Provenance: each value below was estimated by a machine-learned model emulating the named method, and none was calculated or measured. Some random noise has been added.

What does ML-predicted r2SCAN give for the relaxed work of adhesion of the Pb(001)-on-LiNbO₃(112̄0) interface carrying carbon at an areal density of 12.2 nm^-2 (remark: not checked against measurements)? 0.45 J/m^2.
The predicted relaxed separation work for the Ru(0001)/C-terminated WC(0001) stack with silicon impurities at 2.7e14 cm⁻² between the layers (remark: this method has passed no lab check, and failed one on pairs that react), using ML-predicted r²SCAN+rVV10, is about 4.2 J/m^2.
For the binding energy (neutral pair relative to its separate neutral parts, positive if bound) for the hydrogen-on-S substitution and a single tantalum atom replacing W on neighbouring sites in 1L-WS₂, the ML-predicted HSE06 value is about 1.0 eV.
For one sulfur atom in an interstitial position at the buried interface of a-Zr₀.₆Tm₀.₄O₁.₅₄N₀.₁₇-covered Si(001) (remark: an idealized interface; a learned potential made the glass), we find the ML-predicted r2SCAN segregation energy (best interface site versus semiconductor bulk, negative values favour pile-up) to be -2.0 eV.
For a Te(O)-Ni(i) pair in α-quartz germanium(IV) oxide (P3_121), the binding energy (positive if they attract) (between neutral defects) expected from ML-predicted HSE06 is about 0.0 eV.
For a system consisting of TiN(001)/V₂C(110) with 11.0 atoms/nm² of hydrogen between film and substrate (remark: this method has passed no lab check, and failed one on pairs that react), the ML-predicted r²SCAN+rVV10 work of separation after relaxation is 1.9 J/m^2.
Question: For the Au_Ge–Fe_i complex in diamond-cubic germanium, what is the pair binding energy (energy released on pairing) for neutral pair from neutral constituents in ML-predicted HSE06? Answer: 1.0 eV.
Density functional theory with ML-predicted r2SCAN puts the interface segregation energy (lowest-energy interface site minus semiconductor bulk site) for a single boron atom replacing Si at an interface site in the a-Ti₀.₈B₀.₂O₁.₆₃N₀.₁₈/SiGe(001) stack (remark: an idealized interface; a learned potential made the glass) at about 0.08 eV.
Note on an O interstitial defect paired with N at the Si position in zinc-blende SiGe (ordered alloy): association energy (neutral defects, energy released on pairing) with ML-predicted HSE06 is 1.26 eV.
Evaluating the interfacial work of separation for a layer of Ta(110) on a substrate of tetragonal zirconia-type HfO₂(101) with 11.9 oxygen atoms per square nanometre sandwiched between them (remark: not checked against measurements) with ML-predicted r2SCAN gives about 0.9 J/m^2.
The predicted association energy (neutral defects, positive = bound) for a defect pair of Te on the As site and Cl on the As site (Te_{As}–Cl_{As}) in cubic BAs (F-43m), using ML-predicted HSE06, is 0.4 eV.
With exchange and correlation described by ML-predicted HSE06, the binding energy (positive if they attract) (between neutral defects) for Se on P's site next to W on Ga's site in zinc-blende GaP (F-43m) is 0.4 eV.
For the Ag(111)/VSi₂(112̄1) stack with 0.57 ML of hydrogen between the layers (remark: this method has passed no lab check, and failed one on pairs that react), the work of adhesion (energy per area to part the interface into relaxed surfaces, leaving the impurity where the energy is lower) expected from ML-predicted r²SCAN+rVV10 is 1.7 J/m^2.
The ML-predicted HSE06 value of the pairing energy for neutral defects (positive = bound) for the Fe-Al pair (Fe<sub>In</sub>–Al<sub>In</sub>) in bixbyite indium sesquioxide is 0.2 eV.
